Estimates for ideal, clean interfaces

Q: What does estimated r²SCAN+rVV10 give for cubic Cs₂PbCl₆(100) on top of cubic pyrochlore Ca₂Ta₂O₇(100)?
A: The separation work is 0.69 J/m^2.

Q: What does estimated r²SCAN+rVV10 give for hexagonal Ru(101̄1) on top of cubic BeS(110) (remark: this method failed a lab check: work of separation)?
A: The separation work is 2.04 J/m^2.

Q: What does estimated r²SCAN+rVV10 give for Cu3Au-type VIr₃(111) on top of cubic K₂SiF₆(111) (remark: this method failed a lab check: work of separation)?
A: The separation work is 0.39 J/m^2.

Q: What does estimated r²SCAN+rVV10 give for tetragonal CrO₂(110) on top of orthorhombic CoGe₂(110)?
A: The separation work is 2.01 J/m^2.